Estimated by a model fitted to DFT

rock-salt MgO, O-site P with an adjacent O vacancy in the -1 charge state by ML-estimated r2SCAN => kinetic barrier to long-range diffusion 4.78 eV